Compound & Space group & Case & Theory & Remark & Result \\
\hline
Ni$_2$FeSiS$_4$ & I-42m, no. 121 & - & ML-r2SCAN & - & electron effective mass 3.3 m_e \\
a-B$_{0.64}$Si$_{0.36}$O$_x$N$_y$ (N/(N+O) = 0.34) & - & - & ML-r2SCAN & a learned potential made the glass & static dielectric constant 4.33 \\
TiV$_3$Ge$_2$Pb$_6$O$_{18}$ & Ima2, no. 46 & - & ML-r2SCAN+U & - & formation energy -2.03 eV/atom \\
SrZnV2O7 & Pnma & - & ML-r2SCAN & - & estimated band gap 3.26 eV \\
Zn (0001) [P6$_3$/mmc]/Cu$_2$ZnGeSe$_4$ (101) [I-42m] interface & - & - & ML-r2SCAN+rVV10 with HSE06 band edges & this method failed a lab check & electron barrier 0.15 eV \\
C$_{16}$H$_{15}$N$_3$O & P-1, no. 2 & - & ML-r2SCAN and HSE06 & - & electronic permittivity 3.01 \\
amorphous S27Fe20Se53 & - & - & ML-r2SCAN with HSE06's shift & a learned potential made the glass; this method failed a lab check & estimated Tauc gap 1.52 eV \\
LaAgBi$_2$O$_5$ & P4/mbm, no. 127 & - & ML-r2SCAN+rVV10 & - & estimated band gap 0.93 eV \\
Sr$_2$CaMoO$_6$ & I4$_1$/amd, no. 141 & - & ML-HSE06 & - & static dielectric constant 30.3 \\
Mn$_2$CoO$_4$ & C2/c, no. 15 & - & ML-r2SCAN+U and HSE06 & - & static dielectric constant 11.6 \\
a-Ti$_{0.89}$Al$_{0.11}$O$_{1.945}$ & - & - & ML-r2SCAN with HSE06's shift & a learned potential made the glass; this method failed a lab check & estimated Tauc gap 4.02 eV \\
LiBa2Ge3 & P6/mmm & - & ML-r2SCAN & - & estimated band gap 0.00 eV \\
amorphous Si13Se73Te14 & - & - & ML-HSE06 & a learned potential made the glass & estimated gap without tail states 2.02 eV \\
In$_x$Ga$_{1-x}$As (x = 0.4375)/Si$_{1-x}$Ge$_x$ (x = 0.25) interface grown on Ge(110) & - & - & ML-HSE06 + spin-orbit coupling & this method failed a lab check & hole barrier from the first layer into the second 0.15 eV \\
Ti$_5$GeSb$_3$ & P6$_3$/mcm, no. 193 & (0001) surface plane & ML-r2SCAN+rVV10 & - & surface energy 1.51 J/m2 \\
Rh$_3$Zn$_2$ & P4/mbm, no. 127 & - & ML-r2SCAN & - & plasma energy in r2SCAN 4.01 eV \\